These calculated values have been blurred a little, so none is exact.

In the case of GdB6 on SiGe(110) (remark: this method failed its lab check; 4f levels left out), the electron barrier height from approximate r2SCAN with HSE06 band edges is about 0.37 eV.
Approximate r2SCAN with HSE06 band edges predicts the electron barrier height for the WNi4/AlGaN2(10-10) contact (remark: this method failed its lab check) to be 2.0 eV.
Result for a tin(100) contact to ML gallium(II) sulfide (remark: this method failed a lab check: a barrier's change between two contacts, against spectra), approximate r2SCAN+rVV10 with HSE06 band edges level, electron barrier height: 0.9 eV.
The predicted electron barrier height for a ruthenium aluminide (110) contact to ML tin selenide (remark: the sheet didn't stay whole; this method failed a lab check: a barrier's change between two contacts, against spectra), using approximate r2SCAN+rVV10 with HSE06 band edges, is 0.3 eV.
If you need the electron barrier height for Ni(111) on LiGaO2(010) (β-NaFeO2 structure), approximate r2SCAN+rVV10 with HSE06 band edges gives 1.83 eV.
